| formula | space group | system | functional | remark | result |
|---|---|---|---|---|---|
| yttrium in titanium at 450 K | - | - | ML-r²SCAN | - | grain boundary segregation free energy -0.3 eV |
| PuCs$_2$I$_4$Br$_2$ | C2/m | - | ML-r2SCAN+rVV10 | - | E$_f$ -1.6 eV/atom |
| amorphous Ga7Si6Te51Se36 | - | - | an ML model of a learned potential | - | density 4.9 g cm⁻³ |
| Na2ZnU2(Si2O4)6·4H2O | P-1 | - | ML-r2SCAN+U | - | estimated energy gap 2.0 eV |
| AlCu$_5$Mn$_4$ | P4/mmm | - | ML-r²SCAN | - | E$_f$ -0.1 eV/atom |
| Zn$_2$CdK$_2$O$_4$ | C2/m | O monovacancy (V$_\text{O}$), in the growth that favours it most | ML-r2SCAN with HSE06 band edges | further charges may be stable | formation energy for E$_F$ in the middle of the band gap 0.6 eV |
| amorphous Sb32Ga57S11 | - | - | ML-r2SCAN+D3 | a learned potential made the glass | formation energy -0.2 eV/atom |
| GaSb$_3$As$_3$PBr$_4$ | P1 | As monovacancy (V$_\text{As}$) | ML-r2SCAN+rVV10 with HSE06 band edges | further charges may be stable | (+/0) donor level above the valence band 0.4 eV |
| ScZn$_{12}$/SiGe(110) metal-semiconductor junction | - | - | ML-r²SCAN | - | interfacial energy 0.8 J/m^2 |
| Cs3Bi2Ta3O12 | I4/mmm | - | ML-r2SCAN+rVV10 | - | electron effective mass m* 0.5 m0 |
| MgSrGe(001) slab | Pnma | from the bulk band edges | ML-HSE06 | - | ionization energy 2.2 eV |
| crystalline Cu$_3$Tl/a-Al$_2$O$_3$ interface, with 4.5 interfacial O atoms per nm² | - | - | ML-r²SCAN | a learned potential made the glass | rigid work of separation 1.9 J/m^2 |
| CdSe$_{0.5}$S$_{0.5}$/GaSb interface on a (001) In$_{0.5}$Al$_{0.5}$As substrate | - | - | ML-HSE06 + SOC | this method failed a lab check | CBO (GaSb relative to CdS$_{0.5}$Se$_{0.5}$) 0.9 eV |
| Sr$_7$GeN$_6$(101) slab | Pbcn | - | ML-r²SCAN | - | surface energy per unit area 0.9 J/m^2 |
| SrMnC$_2$O$_6$ | R$\bar{3}$ | - | ML-r2SCAN+U | - | G 30 GPa |
| K(110) deposited on W$_2$C(111) (ζ-Fe2N type) | - | - | ML-r2SCAN+rVV10 | this method failed a lab check | work of separation W$_{sep}$ 1.2 J/m^2 |